Estimated by a model fitted to DFT

Compound & Functional & Remark & Result \\
\hline
LaTaO₄(100)/WS₂(0001) interface & ML-predicted r²SCAN+rVV10 & - & interface separation energy 0.46 J/m^2 \\
ZrGe(001)/Ag(100) interface & ML-predicted r²SCAN+rVV10 & - & interface separation energy 1.86 J/m^2 \\
V₃Si(100)/SrMg(100) interface & ML-predicted r²SCAN+rVV10 & - & interface separation energy 2.26 J/m^2 \\
ZrRu(100)/MoSi₂(001) interface & ML-predicted r²SCAN+rVV10 & - & interface separation energy 5.52 J/m^2 \\
Nb₃B₄(101)/Os(0001) interface & ML-predicted r²SCAN+rVV10 & - & interface separation energy 5.14 J/m^2 \\
P6422 TaSi2(10-10) on Im-3m Mo(100) & ML-predicted r²SCAN+rVV10 & - & interface separation energy 5.05 J/m^2 \\
MoP(0001)/tetragonal HfO₂(101) interface & ML-predicted r²SCAN+rVV10 & this method failed a lab check: work of separation & interface separation energy 1.94 J/m^2 \\
Fm-3m Pd(111) on I-42d CuInS2(101) & ML-predicted r²SCAN+rVV10 & this method failed a lab check: work of separation & interface separation energy 1.89 J/m^2 \\
KI(110)/rhombohedral GeTe(11-20) interface & ML-predicted r²SCAN+rVV10 & - & interface separation energy 0.26 J/m^2 \\
R-3m Cs2O(0001) on I4/mmm RbAgO(110) & ML-predicted r²SCAN+rVV10 & - & interface separation energy 0.22 J/m^2 \\
Y(0001)–ZrC(110) (rock salt structure) interface & ML-predicted r²SCAN+rVV10 & this method has passed no lab check, and failed one on pairs that react & work of interfacial separation per unit area 3.88 J/m^2 \\
LaS(100)/fcc Co(111) interface & ML-predicted r²SCAN+rVV10 & - & interface separation energy 1.89 J/m^2 \\